# Properties predicted by machine learning (not simulated directly)

We ran ML-r²SCAN+U on orthorhombic Mg14CaNiTe16 (Pmmm) and found that its distance to the next valence band of its spin is 0.06 eV.
When monoclinic RbCrP2SeS6 (C2) is calculated with ML-r²SCAN+rVV10, the distance to the next valence band of its spin is 0.04 eV.